Estimated by a model fitted to DFT

With surrogate r²SCAN+rVV10, we obtain for Fm-3m La(100) on P2/c InTaO4(110) (remark: this method failed a lab check: work of separation) a work of separation of 3 J/m².

With surrogate r²SCAN+rVV10, we obtain for tetragonal AgLaOS(001) covered by cubic SrHg(110) (remark: this method failed a lab check: work of separation) a work of separation of 1.8 J/m².

Calculations on Fd-3m Si(100) on Cmcm DyCl3(001) with surrogate r²SCAN+rVV10 yield a work of separation of 0.3 J/m².

With surrogate r²SCAN+rVV10, we obtain for Ibam Na3AgO2(001) on Fm-3m LiBr(100) a work of separation of 0.4 J/m².

Calculations on I4/mmm In(001) on P6/mmm CoSn(20-21) with surrogate r²SCAN+rVV10 yield a work of separation of 1.8 J/m².

Calculations on monoclinic Ta2O5(110) covered by cubic MgSe(100) with surrogate r²SCAN+rVV10 yield a work of separation of 0.8 J/m².

With surrogate r²SCAN+rVV10, we obtain for SiC(110) [F-43m] covered by tetragonal CdSnAs2(110) a work of separation of 1.8 J/m².

Calculations on P4/mmm NbIr(101) on Fm-3m CaS(100) with surrogate r²SCAN+rVV10 (remark: this method failed a lab check: work of separation) yield a work of separation of 1 J/m².

With surrogate r²SCAN+rVV10, we obtain for cubic YAg(100) covered by hexagonal YGa2(0001) a work of separation of 3 J/m².

With surrogate r²SCAN+rVV10, we obtain for cubic AlAs(111)A covered by tetragonal FePt(101) (remark: this method failed a lab check: work of separation) a work of separation of 1.9 J/m².

With surrogate r²SCAN+rVV10, we obtain for cubic PrHg(110) covered by cubic LuMg(100) a work of separation of 2 J/m².

Calculations on P63mc BeO(10-10) on R-3m RbTbSe2(10-14) with surrogate r²SCAN+rVV10 yield a work of separation of 0.7 J/m².

Calculations on cubic Al(111) covered by orthorhombic NiSi(011) with surrogate r²SCAN+rVV10 yield a work of separation of 2.2 J/m².

Calculations on cubic LaSe(100) covered by tetragonal In(110) with surrogate r²SCAN+rVV10 yield a work of separation of 1.2 J/m².

With surrogate r²SCAN+rVV10, we obtain for cubic Li2Se(110) covered by rhombohedral PdCoO2(01-12) (remark: this method failed a lab check: work of separation) a work of separation of 1.2 J/m².

Calculations on the MgTiO3(10−14)/Au(111) interface with surrogate r²SCAN+rVV10 (remark: this method failed a lab check: a work of adhesion's change between two substrates) yield a work of separation of 0.7 J/m².

Calculations on TiSi2(010) [Cmcm] covered by monoclinic Pd7Se2(10-1) with surrogate r²SCAN+rVV10 yield a work of separation of 3.5 J/m².

Calculations on orthorhombic Sr2Si(100) covered by cubic MgCu2(100) with surrogate r²SCAN+rVV10 (remark: this method failed a lab check: work of separation) yield a work of separation of 1.8 J/m².

Calculations on P63/mmc Tc(0001) on Pm-3n Nb3Sn(111) with surrogate r²SCAN+rVV10 yield a work of separation of 4.2 J/m².

With surrogate r²SCAN+rVV10, we obtain for rhombohedral SrSn2As2(0001) covered by orthorhombic Mo2C(101) a work of separation of 1.8 J/m².

With surrogate r²SCAN+rVV10, we obtain for cubic Pd16S7(110) covered by cubic Ta(110) a work of separation of 4.4 J/m².

Calculations on F-43m CdTe(110) on Fdd2 Au2O3(110) with surrogate r²SCAN+rVV10 yield a work of separation of 1.9 J/m².

Calculations on Pnma Co2Si(100) on Fd-3m YNi2(110) with surrogate r²SCAN+rVV10 yield a work of separation of 4.6 J/m².

Calculations on cubic ZnAl2S4(100) covered by orthorhombic LiC(011) with surrogate r²SCAN+rVV10 yield a work of separation of 0.4 J/m².

Calculations on P6/mmm YB2(11-20) on P21/c La2Si2O7(011) with surrogate r²SCAN+rVV10 (remark: this method failed a lab check: work of separation) yield a work of separation of 1.8 J/m².

Calculations on orthorhombic CrSBr(001) covered by cubic Cu(100) with surrogate r²SCAN+rVV10 (remark: this method failed a lab check: work of separation) yield a work of separation of 0.4 J/m².

Calculations on rhombohedral Pt3Te4(0001) covered by hexagonal SrPd5(0001) with surrogate r²SCAN+rVV10 yield a work of separation of 1.9 J/m².

With surrogate r²SCAN+rVV10, we obtain for tetragonal CuInS2(101) covered by hexagonal NbAu2(10-11) (remark: this method failed a lab check: work of separation) a work of separation of 1.8 J/m².

Calculations on tetragonal ZrO2(001) covered by cubic ErMg(100) with surrogate r²SCAN+rVV10 (remark: this method failed a lab check: work of separation) yield a work of separation of 2.9 J/m².

With surrogate r²SCAN+rVV10, we obtain for P-62m Pd2Si(10-10) on Fm-3m LuN(100) (remark: this method failed a lab check: work of separation) a work of separation of 2.4 J/m².

Calculations on monoclinic Pt3Si(11-1) covered by tetragonal Nb5Se4(110) with surrogate r²SCAN+rVV10 yield a work of separation of 1.9 J/m².

Calculations on cubic AgBr(100) covered by orthorhombic Ta3N5(110) with surrogate r²SCAN+rVV10 yield a work of separation of 0.7 J/m².